Surrogate-model predictions

## MgO(100) [Fm-3m]/NaMgAs(001) [P4/nmm]
ML-predicted r2SCAN+rVV10 results
ideal work of separation: 0.43 J/m²

## ZrW2(110) [Fd-3m]/CoSi2(110) [Fm-3m]
ML-predicted r2SCAN+rVV10 results
ideal work of separation: 5.2 J/m²

## Fd-3m LiGa(110) on Pca21 PtGeSe(010)
ML-predicted r2SCAN+rVV10 results
remark: this method failed a lab check: work of separation
ideal work of separation: 1.21 J/m²

## Cu3Ge(001) [Pmmn]/Os(10-10) [P63/mmc]
ML-predicted r2SCAN+rVV10 results
ideal work of separation: 4.69 J/m²

## Fm-3m Pt(110) on F-43m ZnSe(100)
ML-predicted r2SCAN+rVV10 results
remark: this method failed a lab check: work of separation
ideal work of separation: 1.94 J/m²

## V(100) [Im-3m]/Ge4As2Te7(0001) [R-3m]
ML-predicted r2SCAN+rVV10 results
remark: this method failed a lab check: work of separation
ideal work of separation: 2.51 J/m²

## Pm-3m SmRh(110) on R-3 Pd20Te7(11-20)
ML-predicted r2SCAN+rVV10 results
ideal work of separation: 2.65 J/m²

## In(001) [I4/mmm]/Ti5Si4(101) [P41212]
ML-predicted r2SCAN+rVV10 results
ideal work of separation: 2.15 J/m²

## P213 PtAl(110) on Fd-3m MgCu2(100)
ML-predicted r2SCAN+rVV10 results
ideal work of separation: 2.91 J/m²

## K(100) [Im-3m]/IrO2(100) [P42/mnm]
ML-predicted r2SCAN+rVV10 results
ideal work of separation: 2.58 J/m²

## Cu2ZnSnSe4(100) [I-4]/CuScO2(11-22) [P63/mmc]
ML-predicted r2SCAN+rVV10 results
ideal work of separation: 1.35 J/m²

## TaN(10-10) [P-62m]/Ge2ON2(100) [Cmc21]
ML-predicted r2SCAN+rVV10 results
remark: this method failed a lab check: work of separation
ideal work of separation: 3.79 J/m²